ML estimates for known or invented materials.

hexagonal GdRu4In4 in P6_3/mmc, hexagonal
functional: ML-r²SCAN
ε_2 at 1 eV excluding the intraband (Drude) term: 38.3

tetragonal Hf5TaSi4 in P4/m, tetragonal
functional: ML-r²SCAN
ε_2 at 1 eV excluding the intraband (Drude) term: 24.7

Ba4LaPd5 in P4/mmm
functional: ML-r²SCAN
ε_2 at 1 eV excluding the intraband (Drude) term: 14.2

tetragonal Y3Si5Cu2 in P4/mbm, tetragonal
functional: ML-r²SCAN
ε_2 at 1 eV excluding the intraband (Drude) term: 33.3

tetragonal Y2Pt3GeCo4 in P-4m2, tetragonal
functional: ML-r²SCAN
ε_2 at 1 eV excluding the intraband (Drude) term: 41.4

La2AgSi2 in R3m
functional: ML-r²SCAN
ε_2 at 1 eV excluding the intraband (Drude) term: 23.9

orthorhombic Si3Zr in Imm2, orthorhombic
functional: ML-r²SCAN
ε_2 at 1 eV excluding the intraband (Drude) term: 29.3

hexagonal Ca5MnPt4Si5 in P-6m2, hexagonal
functional: ML-r²SCAN
ε_2 at 1 eV excluding the intraband (Drude) term: 23.5

orthorhombic B4IrRhAu in Fmmm, orthorhombic
functional: ML-r²SCAN
ε_2 at 1 eV excluding the intraband (Drude) term: 22.0

triclinic MgAl12Pt14Au4 in P-1, triclinic
functional: ML-r²SCAN
ε_2 at 1 eV excluding the intraband (Drude) term: 34.4

triclinic Ba15La10Zn3Cu6Ir2 in P1, triclinic
functional: ML-r²SCAN
ε_2 at 1 eV excluding the intraband (Drude) term: 32.7

Sr2Mn2AsP in P-6m2
functional: ML-r²SCAN
ε_2 at 1 eV excluding the intraband (Drude) term: 4.87

tetragonal SrNiRuMn2 in I-4m2, tetragonal
functional: ML-r²SCAN
ε_2 at 1 eV excluding the intraband (Drude) term: 29.6

monoclinic Sn5LaO6 in C2/m, monoclinic
functional: ML-r2SCAN+rVV10
ε_2 at 1 eV excluding the intraband (Drude) term: 3.50

Y3Mg2Zn16Cu6 in P21/m
functional: ML-r²SCAN
ε_2 at 1 eV excluding the intraband (Drude) term: 51.0

hexagonal Zr7Bi2 in P-62m, hexagonal
functional: ML-r²SCAN
ε_2 at 1 eV excluding the intraband (Drude) term: 40.9